crystal, symmetry, method, remark, result
LaY3Ti2Ta2N10(001) slab, No. 2, ML-DFT-r2SCAN, -, surface formation energy 1.34 J/m2
"amorphous silicon tantalum oxynitride (Ta/(Si+Ta) = 0.3, N/(N+O) = 0.32)", -, ML-DFT-r2SCAN, a learned potential made the glass, formation energy per atom -2.21 eV atom⁻¹